ML-DFT (r2SCAN) gives Sr2PdZnN (C2/m) a second-order elastic constant C66 of 19 GPa.